Approximate values from a learned model for materials that may not exist (not simulated directly)

We ran ML-HSE06 hybrid DFT on lithium incorporated on the magnesium sublattice in ThMg4Ti2SnN8 [C2/m, #12] (remark: further charges may be stable) and found that its (0/1-) level relative to the valence band maximum is 0.07 eV. We ran ML-r2SCAN meta-GGA on Ni6PdNa [Fm-3m, #225] and found that its K_0 is 157 GPa.